Estimated by a model fitted to DFT

According to ML-r2SCAN+rVV10, LaS(100) on top of Co2Si(001) has a work of separation W_sep of 2.33 J/m². At the ML-r2SCAN+rVV10 level, Ti3Al(0001) on top of NdGa2(0001) shows a work of separation W_sep of 3.18 J/m². According to ML-r2SCAN+rVV10, the Zn(0001)/bixbyite-structured Y2O3(110) interface (remark: this method failed a lab check: a work of adhesion's change between two substrates) has a work of separation W_sep of 1.12 J/m². According to ML-r2SCAN+rVV10, Ti8C5(01-12) on top of cubic TaN(100) has a work of separation W_sep of 4.71 J/m². According to ML-r2SCAN+rVV10, AlB2(0001) on top of BaAl2O4(0001) (remark: this method failed a lab check: work of separation) has a work of separation W_sep of 1.32 J/m². According to ML-r2SCAN+rVV10, I4/mmm HfH2(101) on P63/m Nb3S4(10-10) has a work of separation W_sep of 1.45 J/m². According to ML-r2SCAN+rVV10, P4/mmm MnIr(101) on P-3m1 Ta2C(01-11) has a work of separation W_sep of 4.15 J/m². According to ML-r2SCAN+rVV10, La2Sn2O7(100) on top of NaLuS2(10-14) has a work of separation W_sep of 1.2 J/m². According to ML-r2SCAN+rVV10, the W(110)/fluorite-structured ThO2(110) interface (remark: this method failed a lab check: a work of adhesion's change between two substrates) has a work of separation W_sep of 1.51 J/m². At the ML-r2SCAN+rVV10 level, Pd4S(110) on top of Na2PtO2(011) (remark: this method failed a lab check: work of separation) shows a work of separation W_sep of 1.3 J/m². According to ML-r2SCAN+rVV10, Pm-3m FeNi3(110) on Fm-3m LiCl(100) (remark: this method failed a lab check: work of separation) has a work of separation W_sep of 0.56 J/m². According to ML-r2SCAN+rVV10, the CuZn(110)/SiO2(100) (rutile type) interface (remark: this method failed a lab check: a work of adhesion's change between two substrates) has a work of separation W_sep of 0.28 J/m². At the ML-r2SCAN+rVV10 level, Y2BiO2(103) on top of Mo(111) shows a work of separation W_sep of 2.1 J/m². At the ML-r2SCAN+rVV10 level, PbZrO3(001) on top of ThO2(110) shows a work of separation W_sep of 1.54 J/m². At the ML-r2SCAN+rVV10 level, TbAs(100) on top of CrO2(100) shows a work of separation W_sep of 1.92 J/m². According to ML-r2SCAN+rVV10, Ra(110) on top of Y3GaO6(110) (remark: this method failed a lab check: work of separation) has a work of separation W_sep of 0.84 J/m². At the ML-r2SCAN+rVV10 level, the Ni(001)/TiSi2(010) (C49 type) interface (remark: this method has passed no lab check, and failed one on pairs that react) shows a work of separation W_sep of 4.34 J/m². According to ML-r2SCAN+rVV10, FeRh(100) on top of Tl2PtCl6(100) (remark: this method failed a lab check: work of separation) has a work of separation W_sep of 2.06 J/m². At the ML-r2SCAN+rVV10 level, Pd2Ge(11-21) on top of AgGaTe2(110) (remark: this method failed a lab check: work of separation) shows a work of separation W_sep of 1.07 J/m². At the ML-r2SCAN+rVV10 level, A15 W(110) on top of VH2(111) shows a work of separation W_sep of 4.04 J/m². At the ML-r2SCAN+rVV10 level, P6/mmm ZrB2(11-20) on Fm-3m Th(111) shows a work of separation W_sep of 3.61 J/m². At the ML-r2SCAN+rVV10 level, I4mm BaSrTi2O6(110) [perovskite (100)] on Cmcm AgCuS(010) shows a work of separation W_sep of 0.53 J/m².